At the ML-r²SCAN level, the Ir host with C solute at T = 550 K shows a ΔG_seg at grain boundaries of -1.22 eV. According to ML-r²SCAN, Mg2Al14Ir3PdRh4 (P2/c) has a plasma energy ħω_p of 3.71 eV. According to ML-r²SCAN, tetragonal SrMg3SiN4 (I4_1/a) has a shear modulus G of 79 GPa. At the ML-r2SCAN+rVV10 with HSE06 band edges level, monolayer InSe on Os(0001) (remark: this method failed a lab check) shows a Schottky barrier Φn of 0.74 eV. At the ML-HSE06+SOC level, the interface of In0.4375Al0.25Ga0.3125P with GaAsP (P content 37.5%) on a (001) GaAs substrate (remark: this method failed a lab check) shows a VBO (In0.4375Al0.25Ga0.3125P − GaAs0.625P0.375) of -0.51 eV. At the ML-HSE06 level, tetragonal KPaOSe2 (P4/mmm) shows a predicted band gap Eg of 1.88 eV. At the ML-HSE06 level, amorphous Ta51Si36Al13 oxynitride with 33% N (remark: a learned potential made the glass) shows a predicted band gap including tail states of 3.34 eV. At the ML-r2SCAN+rVV10 level, amorphous As29Sb32Te21Se18 (remark: a learned potential made the glass) shows an elastic modulus (E) of 23.1 GPa. At the ML-r2SCAN+rVV10 with HSE06 band edges level, the single-layer α-In2Se3 (octahedral In down)/Au (100) interface (remark: this method failed a lab check) shows a Schottky barrier Φn of -0.44 eV. According to ML-r²SCAN, Mn4Fe2GeSi (P-4m2) has a predicted band gap Eg of 0.00 eV. At the ML-HSE06 on a learned potential's paths level, N migration by the vacancy mechanism in In3AlN4 (Cm) (charge: -3, path: the easiest) shows a migration barrier of 1.80 eV. At the ML-r²SCAN level, the hexagonal Nb2Cr3Al (21-30) surface (P6_3/mmc) shows a surface energy of 2.83 J m⁻². At the ML-r2SCAN+rVV10 level, NbN (100) [Fm-3m] on an Ag3Sn (100) [Pmmn] substrate (remark: this method failed a lab check) shows an interfacial work of separation of 1.39 J m⁻². At the ML-r²SCAN level, orthorhombic NdHf3N5 (Cmcm) shows a ΔEf of -1.89 eV per atom. According to ML-r2SCAN+rVV10, W5Si3 (101) covered by Pb (111) (remark: this method failed a lab check) has an interfacial work of separation of 1.82 J m⁻². At the ML-r2SCAN+U level, the triclinic Y2Zn(SO4)2(TeO3)2 (001) surface (P-1) (from the bulk band edges) shows an IP of 7.25 eV.